Within ML-HSE06, the (310) surface plane of C10H12N2O4Zn (No. 13) (from the bulk band edges) is found to have a valence band maximum below the vacuum level of 6.9 eV.

Within ML-HSE06, the (110) surface of Ag2TbTaTe4 (P-42m) (from the bulk band edges) (remark: 4f levels left out) is found to have a valence band maximum below the vacuum level of 4.5 eV.

The (10-14) surface plane of HgRb4As2 (No. 166) (from the bulk band edges) was studied in ML-r²SCAN, where its valence band maximum below the vacuum level equals 2.4 eV.

Within ML-r²SCAN, the (11-1) surface plane of SnGe5Si (No. 9) (from the bulk band edges) is found to have a valence band maximum below the vacuum level of 4.6 eV.

Within ML-r2SCAN+rVV10, the (210) surface plane of AlCo3Zn2S8 (No. 215) (from the bulk band edges) is found to have a valence band maximum below the vacuum level of 6.1 eV.

The (20-1) surface plane of TaZn2N3 (No. 15) (from the bulk band edges) was studied in ML-r²SCAN, where its valence band maximum below the vacuum level equals 5.3 eV.

Within ML-r²SCAN, the (010) surface of LaRhGeO5 (Pbam) (from the bulk band edges) is found to have a valence band maximum below the vacuum level of 5.4 eV.

The (010) surface of SrTeSe2 (Pmn21) (from the bulk band edges) was studied in ML-r²SCAN, where its valence band maximum below the vacuum level equals 5.3 eV.